Estimated by a model fitted to DFT

{"formula": "HfO2 (hafnium oxide)", "sg": "Pca21, orthorhombic", "case": "complex of silicon on the hafnium site and tungsten on the hafnium site (SiHf–WHf)", "xc": "ML-predicted HSE", "remark": "shallow levels aren't counted", "E(0/-) - E_VBM [eV]": 4.81}